# Machine-learning estimates for materials that may not exist (not calculations)

When amorphous Si66Ti21Y13 oxide is calculated with ML-r²SCAN (remark: a learned potential made the glass), the formation energy per atom is -3.1 eV per atom.
When Y$_{0.39}$Si$_{0.34}$La$_{0.27}$O$_x$N$_y$ glass (N/(N+O) = 0.22) is calculated with ML-r²SCAN (remark: a learned potential made the glass), the formation energy per atom is -3.0 eV per atom.
When amorphous Si40Al34Ta16Sr10 oxide is calculated with ML-r²SCAN (remark: a learned potential made the glass), the formation energy per atom is -3.0 eV per atom.
We ran ML-r²SCAN on SiO$_2$-La$_2$O$_3$-SrO glass (29.9 mol% SrO and 19.8 mol% La$_2$O$_3$, balance SiO$_2$) (remark: a learned potential made the glass) and found that its formation energy per atom is -3.3 eV per atom.
We ran ML-r²SCAN on Zn$_{0.67}$Ta$_{0.29}$Al$_{0.04}$O$_x$N$_y$ glass (N/(N+O) = 0.11) (remark: a learned potential made the glass) and found that its formation energy per atom is -2.1 eV per atom.
When Ga$_{14}$S$_9$Sn$_5$Te$_{72}$ glass is calculated with ML-r2SCAN+D3 (remark: a learned potential made the glass), the formation energy per atom is -0.1 eV per atom.
We ran ML-r2SCAN+D3 on As$_{23}$S$_{61}$Te$_{16}$ glass (remark: a learned potential made the glass) and found that its formation energy per atom is 0.0 eV per atom.
We ran ML-r²SCAN on Si$_{0.77}$Sc$_{0.19}$Ti$_{0.04}$O$_x$N$_y$ glass (N/(N+O) = 0.06) (remark: a learned potential made the glass) and found that its formation energy per atom is -2.9 eV per atom.
When amorphous Sb80Al16Mg4 oxide is calculated with ML-r²SCAN (remark: a learned potential made the glass), the formation energy per atom is -2.0 eV per atom.
We ran ML-r2SCAN+D3 on Ge$_{16}$S$_{74}$Sb$_{10}$ glass (remark: a learned potential made the glass) and found that its formation energy per atom is -0.1 eV per atom.
We ran ML-r2SCAN+D3 on amorphous Ga33Sb67 (remark: a learned potential made the glass) and found that its formation energy per atom is -0.2 eV per atom.
We ran ML-r²SCAN on amorphous Si73Ta20Al7 oxide (remark: a learned potential made the glass) and found that its formation energy per atom is -2.9 eV per atom.
When Al$_2$O$_3$-Ta$_2$O$_5$-SiO$_2$ glass (29.3 mol% Ta$_2$O$_5$ and 27.6 mol% SiO$_2$, balance Al$_2$O$_3$) is calculated with ML-r²SCAN (remark: a learned potential made the glass), the formation energy per atom is -3.0 eV per atom.
When Ge$_{21}$Sb$_{13}$Te$_{66}$ glass is calculated with ML-r2SCAN+D3 (remark: a learned potential made the glass), the formation energy per atom is 0.0 eV per atom.
When Sb$_{27}$Se$_{63}$Si$_{10}$ glass is calculated with ML-r2SCAN+D3 (remark: a learned potential made the glass), the formation energy per atom is -0.3 eV per atom.
When Ta$_{0.63}$Si$_{0.37}$O$_x$N$_y$ glass (N/(N+O) = 0.27) is calculated with ML-r²SCAN (remark: a learned potential made the glass), the formation energy per atom is -2.3 eV per atom.
When Sc$_2$O$_3$/Y$_2$O$_3$/TiO$_2$-doped SiO$_2$ glass (8 mol% Sc$_2$O$_3$, 5.7 mol% Y$_2$O$_3$ and 5.7 mol% TiO$_2$) is calculated with ML-r²SCAN (remark: a learned potential made the glass), the formation energy per atom is -3.1 eV per atom.
We ran ML-r²SCAN on amorphous Si55Y36Al9 oxide (remark: a learned potential made the glass) and found that its formation energy per atom is -3.3 eV per atom.
When Al$_4$As$_6$Ge$_4$S$_{86}$ glass is calculated with ML-r2SCAN+D3 (remark: a learned potential made the glass), the formation energy per atom is -0.1 eV per atom.
We ran ML-r²SCAN on Si$_{0.56}$Al$_{0.44}$O$_x$N$_y$ glass (N/(N+O) = 0.2) (remark: a learned potential made the glass) and found that its formation energy per atom is -2.6 eV per atom.
When Ga$_{0.77}$Al$_{0.16}$Ti$_{0.07}$O$_{1.535}$ glass is calculated with ML-r²SCAN (remark: a learned potential made the glass), the formation energy per atom is -2.5 eV per atom.
We ran ML-r²SCAN on SiO$_2$-MgO-Ta$_2$O$_5$ glass (26.7 mol% MgO and 11.1 mol% Ta$_2$O$_5$, balance SiO$_2$) (remark: a learned potential made the glass) and found that its formation energy per atom is -2.9 eV per atom.
When As$_{51}$S$_{49}$ glass is calculated with ML-r2SCAN+D3 (remark: a learned potential made the glass), the formation energy per atom is 0.0 eV per atom.
When Si$_{0.73}$Sr$_{0.27}$O$_x$N$_y$ glass (N/(N+O) = 0.08) is calculated with ML-r²SCAN (remark: a learned potential made the glass), the formation energy per atom is -2.9 eV per atom.
We ran ML-r2SCAN+D3 on Ge$_{17}$Sb$_{22}$Te$_{61}$ glass (remark: a learned potential made the glass) and found that its formation energy per atom is 0.0 eV per atom.
We ran ML-r2SCAN+D3 on amorphous Ge18Sb34Se36Te12 (remark: a learned potential made the glass) and found that its formation energy per atom is -0.1 eV per atom.
When amorphous Ge40Sb13S42Se5 is calculated with ML-r2SCAN+D3 (remark: a learned potential made the glass), the formation energy per atom is -0.1 eV per atom.
We ran ML-r2SCAN+D3 on Ga$_{12}$S$_{80}$Sb$_8$ glass (remark: a learned potential made the glass) and found that its formation energy per atom is -0.2 eV per atom.
When Si$_{0.46}$Y$_{0.35}$Sc$_{0.19}$O$_x$N$_y$ glass (N/(N+O) = 0.21) is calculated with ML-r²SCAN (remark: a learned potential made the glass), the formation energy per atom is -3.0 eV per atom.
When GeO$_2$-Y$_2$O$_3$-Al$_2$O$_3$ glass (18.8 mol% Y$_2$O$_3$ and 15.4 mol% Al$_2$O$_3$, balance GeO$_2$) is calculated with ML-r²SCAN (remark: a learned potential made the glass), the formation energy per atom is -2.8 eV per atom.
We ran ML-r²SCAN on amorphous Ta65Mg19Sb16 oxide (remark: a learned potential made the glass) and found that its formation energy per atom is -2.8 eV per atom.
When Ge$_{47}$Sb$_6$Se$_{47}$ glass is calculated with ML-r2SCAN+D3 (remark: a learned potential made the glass), the formation energy per atom is -0.1 eV per atom.